A neutral N vacancy defect (Vac_N) in NaBa2TcN4 (Pmmn) (nitrogen-rich environment) was studied in ML-r2SCAN meta-GGA, where its ΔEf equals 2.28 eV.
a HfOs(111) slab (Pm-3m) was studied in ML-DFT (PBEsol), where its specific surface energy equals 3.32 J m-2.
amorphous Al2O3 covered by GaNb was studied in ML-r2SCAN meta-GGA (remark: a learned potential made the glass), where its work of separation with slabs frozen at the interface geometry equals 0.88 J m-2.
aluminum barium boron oxynitride glass (Al0.75Ba0.2B0.05O0.601N0.533) was studied in ML-r2SCAN meta-GGA (remark: a learned potential made the glass), where its static dielectric constant ε0 equals 10.8.
Interstitial H in Li2MnI6 (R-3) was studied in an ML model of the study of a defect (r2SCAN+rVV10, against HSE06's band edges) (remark: further charges may be stable), where its formation energy of the defect with the Fermi level at mid-gap, under growth conditions that favour it equals 1.18 eV.
a Ca3MgTe(010) slab (Cmcm) was studied in ML-r2SCAN meta-GGA, where its specific surface energy equals 0.46 J m-2.
Vac_O migration in Pb4ZrSn3O12 (I4mm) (ion charge: -2, path: the easiest) was studied in ML-HSE06 on a learned potential's paths, where its migration energy ΔEm equals 0.57 eV.
Within ML-r2SCAN meta-GGA, ordered Pa2Al0.25In0.75Os (P63/mmc) is found to have an elastic shear modulus of 39.1 GPa.
amorphous ZrO2 covered by crystalline AlTc was studied in ML-r2SCAN meta-GGA (remark: a learned potential made the glass; this method failed a lab check), where its Φm,eff equals 3.96 eV.
Within ML-r2SCAN+U, SrCrO3 (P-1) (at 300 K) is found to have an isotope-pure lattice thermal conductivity (LTC) of 2.98 W/m·K.
Within ML-r2SCAN+U, CaV2O(AsO4)2 (R3) is found to have a hole mass of 4.6 m₀.
SrBiSe2F (P4/nmm) was studied in ML-r2SCAN+rVV10 (remark: without LO-TO splitting), where its highest optical phonon frequency at Γ equals 313 cm⁻¹.
AlSb/In0.125Al0.875As0.125Sb0.875 on GaSb(001) was studied in ML-HSE06+SOC (remark: this method failed a lab check), where its barrier height for holes going from AlSb to In0.125Al0.875As0.125Sb0.875 equals -0.01 eV.
Within ML-r2SCAN meta-GGA, Hf2MoZn (P4/mmm) is found to have a plasma frequency ωp of 4.92 eV.
Mg9SiSb2N2 (P-3m1) was studied in ML-r2SCAN+rVV10, where its K0 equals 72 GPa.
Within ML-HSE06+SOC, InP0.3125As0.6875/Ga0.4375In0.5625Sb, (001) orientation, at the in-plane lattice constant of In0.8125Al0.1875As (remark: this method failed a lab check) is found to have a barrier height for holes going from InAs0.6875P0.3125 to In0.5625Ga0.4375Sb of -1.00 eV.
Within ML-r2SCAN meta-GGA, amorphous Al65Hf21La9Si5 oxide (remark: a learned potential made the glass) is found to have a static dielectric constant ε0 of 12.0.
CdMn2I6 (C2/m) was studied in ML-r2SCAN+U+rVV10, where its hole mass equals 1.31 m₀.
amorphous In67Ge33 oxide was studied in ML-r2SCAN+rVV10 (remark: a learned potential made the glass), where its Young's modulus equals 97 GPa.
Within ML-r2SCAN+rVV10 with HSE06 band edges, monolayer MoSi2N4 on Pt3Sn(111) (remark: this method failed a lab check) is found to have an n-SBH of 0.95 eV.
an ordered Sr0.5Ca0.5Zn2O3(100) slab (Pbca) was studied in ML-r2SCAN meta-GGA, where its ionization potential (IP) equals 4.86 eV.
Within ML-r2SCAN+rVV10, Pt(111) on MoO2(−101) (tugarinovite structure) (remark: this method failed a lab check) is found to have an ideal work of separation of 1.29 J m-2.
a Zr3O3N2(010) slab (Cmc21) (from the bulk band edges) was studied in ML-r2SCAN meta-GGA, where its ionization potential (IP) equals 6.47 eV.
NiSO4·H2O (C2/c) was studied in ML-r2SCAN+U and HSE06, where its static dielectric constant κ equals 5.86.
Y5Sb3 (P63/mcm) was studied in ML-r2SCAN meta-GGA, where its elastic shear modulus equals 41.5 GPa.
Within ML-r2SCAN+rVV10, a two-layer MgAsSe3 slab (remark: this method failed a lab check) is found to have a W_sep of 0.242 J m-2.
Within an ML model of the study of adsorption in HSE06 (starting from r2SCAN+rVV10's structures), a SnIn2(110) slab (Pbcn) is found to have an adsorption energy E_ads of CO calculated with the HSE06 hybrid functional of -0.06 eV.
Within ML-r2SCAN meta-GGA, a Ra3Gd2O6(101) slab (I4/mmm) is found to have an ionization potential (IP) of 3.86 eV.
SrMg5Sn6Te15As10 (P-1) was studied in ML-r2SCAN meta-GGA (remark: without LO-TO splitting), where its highest optical phonon frequency at Γ equals 266 cm⁻¹.
A neutral O vacancy defect (Vac_O) in TeO2 (Pnma) (oxygen-rich environment) was studied in ML-r2SCAN meta-GGA, where its ΔEf equals 2.41 eV.
Within ML-r2SCAN meta-GGA, a Mg4RhPt3(110) slab (P4/mmm) is found to have an E_vac − EF of 4.30 eV.
Within ML-HSE06+SOC, ZnS/Al0.625Ga0.375P0.0625Sb0.9375, (001) orientation, at the in-plane lattice constant of InP (remark: this method failed a lab check) is found to have a barrier height for holes going from ZnS to Al0.625Ga0.375P0.0625Sb0.9375 of -1.63 eV.